Surrogate-model predictions

| Formula | Theory | Remark | Interfacial work of separation [J m⁻²] |
|---|---|---|---|
| trigonal Ta2C(01-11) on a hexagonal LiO(10-10) substrate | ML-r2SCAN+rVV10 | this method failed a lab check: work of separation | 4.8 |
| cubic ErSb(100) on a hexagonal V2AlC(0001) substrate | ML-r2SCAN+rVV10 | - | 2.7 |
| Pm-3m LaMg(100) on Pm-3m Ba3SnO(100) | ML-r2SCAN+rVV10 | - | 1.5 |
| fcc Cu(100) on a hcp Lu(0001) substrate | ML-r2SCAN+rVV10 | - | 3.4 |
| trigonal MgBe2N2(0001) on a cubic AlSb(111)B substrate | ML-r2SCAN+rVV10 | - | 0.7 |
| cubic LaZn(110) on an orthorhombic LaGaO3(100) substrate | ML-r2SCAN+rVV10 | this method failed a lab check: work of separation | 2.3 |
| monoclinic Pt6Si5(001) on a rhombohedral B6As(0001) substrate | ML-r2SCAN+rVV10 | this method failed a lab check: work of separation | 3.6 |
| Pt(001)/orthorhombic perovskite-type LaInO3(100) | ML-r2SCAN+rVV10 | this method failed a lab check: a work of adhesion's change between two substrates | 1.9 |